Every entry in this file is a machine-learned estimate of what the listed functional would return, not a calculated or measured result. Some random noise has been added.

The ML-predicted r²SCAN number for the relaxed adhesion energy (work per area to split the interface, minimized over which surface keeps the impurity) of Ca(001) deposited over 2.7 atoms/nm² of chlorine on ReB$_{2}$(11$\bar{2}$0) (remark: not checked against measurements) is about 2.2 J/m².
With ML-predicted r²SCAN+rVV10, the work of separation (relaxed separated slabs minus the joined interface, per unit area, with the impurity on its preferred side) for Rh(111) in contact with rutile-type TiO$_{2}$(101) across an interface containing 1/3 ML of nitrogen (remark: this method failed a lab check: a work of adhesion's change between two substrates) is 1.24 J/m².
Checked the ML-predicted r²SCAN+rVV10 relaxed work of separation (impurity left on the energetically preferred surface) for Pt$_{3}$Sn(111) bonded to Y$_{2}$Si$_{2}$O$_{7}$(110) with oxygen at a coverage of 0.29 ML in between (remark: this method failed a lab check: a work of adhesion's change between two substrates) and got 1.5 J/m².
For Nb$_{2}$O$_{5}$(111) coated with Pt(111), with an amount of boron equivalent to 1/2 ML at the boundary (remark: this method failed a lab check: a work of adhesion's change between two substrates), the relaxed work of separation (cost per unit area of detaching the film, with the impurity on the more favourable face) expected from ML-predicted r²SCAN+rVV10 is 1.8 J/m².
In ML-predicted r²SCAN+rVV10, the impurity-modified work of separation associated with the RuAl(110)-on-bixbyite-type In$_{2}$O$_{3}$(110) interface carrying chromium impurities at 8.3e14 cm⁻² (remark: this method failed a lab check: a work of adhesion's change between two substrates) is 2.9 J/m².
For the CoAl(110)/LiAlO$_{2}$(100) stack with carbon at a coverage of 1/4 ML between the layers (remark: not checked against measurements), the ML-predicted r²SCAN relaxed work of separation (impurity left on the energetically preferred surface) is about 0.2 J/m².
For the Au(111)/NbC(110) boundary decorated with a sheet density of 9.1e14 chlorine atoms per cm² (remark: this method has passed no lab check, and failed one on pairs that react), the relaxed interfacial work of separation expected from ML-predicted r²SCAN+rVV10 is 0.7 J/m².
